1. amorphous Si78Pt22 oxide: ML-r2SCAN+rVV10 (remark: a learned potential made the glass) density 3.25 g/cm³
2. Ba2LiGe3Pd10 (space group Cm): ML-r²SCAN plasma frequency 3.07 eV
3. Mo2C contact to Si(001): ML-r2SCAN with HSE06 band edges (remark: this method failed a lab check) electron barrier 0.48 eV
4. Pb(PF6)F (space group P-1, no. 2): ML-HSE06 predicted band gap 7.32 eV
5. cubic K2SiF6(110)/cubic Cu3NbSe4(100) junction: ML-r2SCAN+rVV10 with HSE06 band edges valence offset (film less substrate) -5.39 eV
6. RbK2Au3Sb2 (space group R-3m), interstitial Na: an ML model of the study of a defect (r2SCAN+rVV10, against HSE06's band edges) (remark: further charges may be stable) defect's formation energy in mid-gap, under the growth that favours it 0.75 eV
7. (1 0 0)-oriented Tutton salt Tl2Mn(SeO4)2·6H2O surface, from the bulk band edges: ML-r²SCAN ionization potential 5.58 eV
8. PdB2 (space group Pa-3, no. 205): ML-r²SCAN resistivity at 300 K 25.5 μΩ cm